Estimated by a model fitted to DFT

formula  method  remark  work of separation [J/m²]
Fm-3m LuS(100) on R-3m NaErS2(10-14)  ML-predicted r2SCAN+rVV10  this method failed a lab check: work of separation  0.91
Fm-3m Co2FeSi(110) on P21/c SrNb2O6(010)  ML-predicted r2SCAN+rVV10  this method failed a lab check: work of separation  1.47
Cmc2_1 Y3GaO6(110) covered by Fm-3m Ni(111)  ML-predicted r2SCAN+rVV10  this method failed a lab check: work of separation  1.13
Pm-3m HoHg(110) covered by Cmcm FeAl6(001)  ML-predicted r2SCAN+rVV10  -  2.32